Compound  Symmetry  Functional  Enthalpy of formation [eV atom⁻¹]
Ac3FePo6  Cmc21  ML-r²SCAN  -1.17